Machine-learning estimates, not calculations

A substitutional Si impurity at the N site next to a substitutional Fe impurity at the Ga site in wurtzite GaN in P63mc was studied in ML-estimated HSE06, where its binding energy (positive = bound) for (Fe_Ga-Si_N)′ from Fe_Ga^{×} + Si_N′ equals 0.37 eV.

A substitutional Sn impurity at the Hf site next to a substitutional N impurity at the O site in monoclinic HfO2 in P21/c was studied in surrogate HSE06, where its binding energy (positive = bound) for neutral pair from neutral constituents equals 0.31 eV.